tetragonal Cu₂MgSnTe₄ (I-42m), Sb(Sn) center by ML-HSE06 (remark: further charges may be stable) → charge-state transition level (0/-) referenced to the VBM 0.9 eV
tetragonal Ag₂CdO₄ (I4₁/a), N(O) center by ML-HSE06 (remark: further charges may be stable) → charge-state transition level (0/-) referenced to the VBM 2.1 eV
Cu2MgSiS4 (Pmn21), Zn on Si's site by ML-HSE06 (remark: further charges may be stable) → charge-state transition level (0/-) referenced to the VBM 0.4 eV
monoclinic MnIn₂Se₂S₂ (C2), Va(Mn) center by ML-r2SCAN+rVV10 with HSE06 band edges (remark: further charges may be stable) → charge-state transition level (0/-) referenced to the VBM 0.9 eV
monoclinic BaMg₂S₃ (C2/m), N(S) center by ML-HSE06 (remark: further charges may be stable) → charge-state transition level (0/-) referenced to the VBM 0.9 eV
tetragonal ordered Ga₀.₇₅Al₀.₂₅P (I-42m), Pᵢ center by ML-r2SCAN+rVV10 with HSE06 band edges (remark: further charges may be stable) → charge-state transition level (0/-) referenced to the VBM 1.3 eV
monoclinic PdTaBO₆ (P2₁/c), Va(Ta) center by ML-r2SCAN with HSE06 band edges (remark: further charges may be stable) → charge-state transition level (0/-) referenced to the VBM 1.2 eV
tetragonal ZnSiP₂ (I-42d), Li(Zn) center by ML-DD-RSH-CAM (remark: further charges may be stable) → charge-state transition level (0/-) referenced to the VBM 0.0 eV
tetragonal MgCrO₄ (I-4), Si(Cr) center by ML-HSE06 (remark: further charges may be stable) → charge-state transition level (0/-) referenced to the VBM 2.2 eV
rhombohedral ordered Ga₀.₅Al₀.₅Sb (R3m), Si(Ga) center by ML-r2SCAN+rVV10 with HSE06 band edges (remark: further charges may be stable) → charge-state transition level (0/-) referenced to the VBM 1.2 eV
rhombohedral ordered SnTe₀.₂₅Se₀.₇₅ (R3m), F(Se) center by ML-r2SCAN+rVV10 with HSE06 band edges (remark: further charges may be stable) → charge-state transition level (0/-) referenced to the VBM 0.2 eV
1:2 ordered perovskite Ba₃MgTa₂O₉, C(O) center by ML-r2SCAN with HSE06 band edges (remark: further charges may be stable) → charge-state transition level (0/-) referenced to the VBM 2.8 eV
orthorhombic Zn₃Fe₂SiS₈ (Aem2), Va(Zn) center by ML-r2SCAN+rVV10 with HSE06 band edges (remark: further charges may be stable) → charge-state transition level (0/-) referenced to the VBM 0.9 eV
hexagonal CsCdBr₃, Pr(Cd) center by ML-r2SCAN+rVV10 with HSE06 band edges (remark: further charges may be stable; 4f levels left out) → charge-state transition level (0/-) referenced to the VBM 3.5 eV
GeTeSe (C2/c), N on Se's site by ML-HSE06 (remark: further charges may be stable) → charge-state transition level (0/-) referenced to the VBM 0.3 eV
GaAl3N4 (Pm), C on N's site by ML-HSE06 (remark: further charges may be stable) → charge-state transition level (0/-) referenced to the VBM 1.5 eV
orthorhombic MgZn₂Se₃ (Imm2), Va(Mg) center by ML-HSE06 (remark: further charges may be stable) → charge-state transition level (0/-) referenced to the VBM 0.9 eV
rhombohedral LiSr₂BiSe (R-3m), Va(Se) center by ML-DD-RSH-CAM (remark: further charges may be stable) → charge-state transition level (0/-) referenced to the VBM 1.8 eV
monoclinic TiO₂ (P2₁/c), Al(Ti) center by ML-DD-RSH-CAM (remark: further charges may be stable) → charge-state transition level (0/-) referenced to the VBM 1.1 eV
orthorhombic MgGaF₅ (C222₁), Va(F) center by ML-r2SCAN with HSE06 band edges (remark: further charges may be stable) → charge-state transition level (0/-) referenced to the VBM 6.5 eV
orthorhombic ZnSb (Pbca), O(Sb) center by ML-r2SCAN with HSE06 band edges (remark: further charges may be stable) → charge-state transition level (0/-) referenced to the VBM 0.0 eV
Ag10Si4O13 (P-1), Cl on O's site by ML-DD-RSH-CAM (remark: further charges may be stable) → charge-state transition level (0/-) referenced to the VBM 2.6 eV
LiBaLuS3 (C2/m), Mg on Lu's site by ML-r2SCAN+rVV10 with HSE06 band edges (remark: further charges may be stable) → charge-state transition level (0/-) referenced to the VBM 0.4 eV
tetragonal AgCuCdSiS₄ (I-4), F(S) center by ML-DD-RSH-CAM (remark: further charges may be stable) → charge-state transition level (0/-) referenced to the VBM 2.6 eV
tetragonal ZnSb₂O₄ (P4₂/mbc), Sn(Sb) center by ML-HSE06 (remark: further charges may be stable) → charge-state transition level (0/-) referenced to the VBM 1.4 eV
hexagonal CdTe (P6₃mc), Te(Cd) center by ML-r2SCAN+rVV10 with HSE06 band edges (remark: further charges may be stable) → charge-state transition level (0/-) referenced to the VBM 1.3 eV
Sc2BrF5 (P4/mmm), Sc vacancy by ML-r2SCAN with HSE06 band edges (remark: further charges may be stable) → charge-state transition level (0/-) referenced to the VBM 1.2 eV
tetragonal La₂Pd₂O₅ (P4₂/m), Hᵢ center by ML-DD-RSH-CAM (remark: further charges may be stable) → charge-state transition level (0/-) referenced to the VBM 3.0 eV
CaMg3(CO3)4 (R32), Li on Ca's site by ML-r2SCAN with HSE06 band edges (remark: further charges may be stable) → charge-state transition level (0/-) referenced to the VBM 1.7 eV
monoclinic Al₂Se₃ (Cc), C(Se) center by ML-r2SCAN with HSE06 band edges (remark: further charges may be stable) → charge-state transition level (0/-) referenced to the VBM 0.7 eV
Ba2LaRuO6 (C2/m), O vacancy by ML-DD-RSH-CAM (remark: further charges may be stable) → charge-state transition level (0/-) referenced to the VBM 3.0 eV
tetragonal CuTiSiS₄ (I-4), vanadium substituting for Cu by ML-r2SCAN with HSE06 band edges (remark: further charges may be stable) → charge-state transition level (0/-) referenced to the VBM 1.8 eV